Surrogate-model predictions

Ni(111) on VSi2(0001) (C40 structure) by surrogate r²SCAN+rVV10 (remark: this method has passed no lab check, and failed one on pairs that react) → work of separation 4.71 J/m2
BaZnF4(010) deposited on K2SnCl6(110) by surrogate r²SCAN+rVV10 → work of separation 0.2 J/m2
SrHg(110) deposited on Y4C5(100) by surrogate r²SCAN+rVV10 → work of separation 1.2 J/m2
Ta2Si(112) deposited on ZrIr3(111) by surrogate r²SCAN+rVV10 → work of separation 5 J/m2
I4/mmm TiH2(112) on R-3m CaCN2(01-12) by surrogate r²SCAN+rVV10 (remark: this method failed a lab check: work of separation) → work of separation 1.14 J/m2
MnAl(001) deposited on Re(0001) by surrogate r²SCAN+rVV10 → work of separation 4.62 J/m2
I4/m Nb5Te4(100) on Pnma HfSi(001) by surrogate r²SCAN+rVV10 → work of separation 1.3 J/m2
Fd-3m HfMo2(111) on Fd-3m YRh2(111) by surrogate r²SCAN+rVV10 → work of separation 5.67 J/m2
I4/mmm Ca4Bi2O(001) on P42/mnm ZnF2(100) by surrogate r²SCAN+rVV10 → work of separation 1.06 J/m2
P63/mcm Zr5Ge3(10-10) on I-42d AgAlSe2(110) by surrogate r²SCAN+rVV10 (remark: this method failed a lab check: work of separation) → work of separation 2.24 J/m2
Cu2ZnSiTe4(001) deposited on CoO(100) by surrogate r²SCAN+rVV10 → work of separation 0.91 J/m2
P63/m Nb3Te4(10-10) on Fm-3m PbF2(111) by surrogate r²SCAN+rVV10 (remark: this method failed a lab check: work of separation) → work of separation 0.84 J/m2
PdSi(011) deposited on TbAs(100) by surrogate r²SCAN+rVV10 → work of separation 1.43 J/m2
rutile-type IrO2(100) covered by CuZn(110) by surrogate r²SCAN+rVV10 (remark: this method has passed no lab check, and failed one on pairs that react) → work of separation 2.7 J/m2
Bi3Se4(0001) deposited on AlP(110) by surrogate r²SCAN+rVV10 (remark: this method failed a lab check: work of separation) → work of separation 0.89 J/m2
FeNi3(110) deposited on TbAs(100) by surrogate r²SCAN+rVV10 → work of separation 2.64 J/m2
Pt(100) deposited on YCuO2(11-22) by surrogate r²SCAN+rVV10 (remark: this method failed a lab check: work of separation) → work of separation 1.72 J/m2
Al(111) deposited on HfTe2(0001) by surrogate r²SCAN+rVV10 → work of separation 0.43 J/m2
YGe3(010) deposited on Bi2O2S(110) by surrogate r²SCAN+rVV10 (remark: this method failed a lab check: work of separation) → work of separation 2.12 J/m2
Pnma Ir2Si(010) on R-3m B6As(10-11) by surrogate r²SCAN+rVV10 (remark: this method failed a lab check: work of separation) → work of separation 3.73 J/m2
LaPd3(100) deposited on WN(10-10) by surrogate r²SCAN+rVV10 → work of separation 2.34 J/m2
TiAl3(101) deposited on Nb5N6(10-12) by surrogate r²SCAN+rVV10 → work of separation 3.39 J/m2
ScSb(100) deposited on GaSb(100) by surrogate r²SCAN+rVV10 (remark: this method failed a lab check: work of separation) → work of separation 1.27 J/m2
NbGe2(0001) deposited on PtSe2(0001) by surrogate r²SCAN+rVV10 → work of separation 1.03 J/m2
SrZn2P2(0001) deposited on TlInTe2(100) by surrogate r²SCAN+rVV10 → work of separation 0.44 J/m2
Sb2Te(0001) deposited on Sn2S3(001) by surrogate r²SCAN+rVV10 (remark: this method failed a lab check: work of separation) → work of separation 0.26 J/m2
P-6m2 MoP(10-11) on P-3m1 PtTe2(0001) by surrogate r²SCAN+rVV10 → work of separation 1.46 J/m2
Ta2Se(001) deposited on Zr(0001) by surrogate r²SCAN+rVV10 → work of separation 1.95 J/m2
TbMg(110) deposited on AlB2-type YSi2(11-20) by surrogate r²SCAN+rVV10 → work of separation 1.84 J/m2
MoGe2(001) deposited on TiAl(101) by surrogate r²SCAN+rVV10 → work of separation 3.4 J/m2
TaB2(10-11) deposited on CsS(011) by surrogate r²SCAN+rVV10 (remark: this method failed a lab check: work of separation) → work of separation 0.39 J/m2
Sr2Nb2O7(010) deposited on BiTaO4(010) by surrogate r²SCAN+rVV10 → work of separation 0.71 J/m2